* La4Pd12Ge [Im-3m, no. 229]: ML-r2SCAN meta-GGA room-temperature resistivity 25.7 micro-ohm cm
* La7Zr7Al2Pt2Au2 [P-1, no. 2]: ML-r2SCAN meta-GGA room-temperature resistivity 173 micro-ohm cm
* Sr2Ni6Si3 [R-3c, no. 167]: ML-r2SCAN meta-GGA room-temperature resistivity 45.9 micro-ohm cm
* Y5Cu2Al3 [Cmcm, no. 63]: ML-r2SCAN meta-GGA room-temperature resistivity 133 micro-ohm cm
* MgMnRh2Au4 [C2/m]: ML-DFT (PBEsol) room-temperature resistivity 20.1 micro-ohm cm
* ErIr2Si2 [I4/mmm]: ML-r2SCAN meta-GGA room-temperature resistivity 18.1 micro-ohm cm
* Li5Al3N3 [P63/mcm, no. 193]: ML-r2SCAN meta-GGA room-temperature resistivity 13.6 micro-ohm cm
* Ni2Ir6Pd [P-3m1, no. 164]: ML-r2SCAN meta-GGA room-temperature resistivity 15.4 micro-ohm cm
* Pt4AlSi3 [Pmn21, no. 31]: ML-r2SCAN meta-GGA room-temperature resistivity 40.8 micro-ohm cm
* NdAlGeTe [P-3m1, no. 164]: ML-r2SCAN meta-GGA room-temperature resistivity 130 micro-ohm cm
* MnTeSe [P21]: ML-r2SCAN meta-GGA room-temperature resistivity 111 micro-ohm cm
* Ti4SiC2 [Cmcm, no. 63]: ML-r2SCAN meta-GGA room-temperature resistivity 32.7 micro-ohm cm